Formula	Method	Remark	Work of interfacial separation [J m-2]
orthorhombic CdP₂ (100)/hexagonal AlN (11-20) stack	ML-r2SCAN+rVV10	this method failed a lab check	1.0
orthorhombic SrSn (010)/cubic HgF₂ (111) stack	ML-r2SCAN+rVV10	this method failed a lab check	2.3
tetragonal NbAs (001)/hexagonal GdInO₃ (11-20) stack	ML-r2SCAN+rVV10	this method failed a lab check	2.7
cubic CaS (100)/t-HfO₂ (101) stack	ML-r2SCAN+rVV10	this method failed a lab check	0.8
hexagonal YGa₂ (0001)/rhombohedral GaBO₃ (10-14) stack	ML-r2SCAN+rVV10	this method failed a lab check	2.1
monoclinic TiS₃ (001)/tetragonal InGaAs₂ (112) [zincblende (110)] stack	ML-r2SCAN+rVV10	this method failed a lab check	0.3
Fm-3m Cu(111) on C2/m CuNbO3(110)	ML-r2SCAN+rVV10	this method failed a lab check	1.1
cubic ErAuSn (100)/rhombohedral CdCN₂ (01-12) stack	ML-r2SCAN+rVV10	this method failed a lab check	1.0
hexagonal TaSi₂ (0001)/rhombohedral CuInO₂ (01-12) stack	ML-r2SCAN+rVV10	this method failed a lab check	2.0
I41/amd Sn(110) on R3c Ag3AsS3(11-20)	ML-r2SCAN+rVV10	this method failed a lab check	0.8
Pn-3m Cu2O(110) on P63/mmc MoSe2(0001)	ML-r2SCAN+rVV10	this method failed a lab check	0.7
Pm-3m TiIr3(110) on I4mm BaSrTi2O6(110) [perovskite (100)]	ML-r2SCAN+rVV10	this method failed a lab check	2.6
tetragonal MnPd (110)/FeB-type ZrGe (010) stack	ML-r2SCAN+rVV10	this method failed a lab check	2.7
cubic CdS (110)/cubic ZnTe (111)B stack, fit 2	ML-r2SCAN+rVV10	this method failed a lab check	0.7
face-centered cubic Au (100)/hexagonal WN (10-12) stack	ML-r2SCAN+rVV10	this method failed a lab check	3.7
hexagonal Ru (10-11)/palmierite-type Ba₃V₂O₈ (01-12) stack, fit 3	ML-r2SCAN+rVV10	this method failed a lab check	1.0